Machine-learning estimates, not calculations

HfO2, Se_i in charge state 0, polar orthorhombic | ML-r2SCAN | migration barrier: 1.07 eV
θ-Al2O3, Re at a site normally held by Al in the first coordination shell of the Ga-on-Al substitution | ML-HSE06 | binding energy (attraction positive) for Ga_Al(0) + Re_Al(-1) → Ga_Al–Re_Al(-1): 0.05 eV